Crystal & Symmetry & Method & Birefringence at long wavelengths \\
\hline
Ba3Te4O11 & P-1 & ML-r2SCAN shifted to the HSE06 gap & 0.10 \\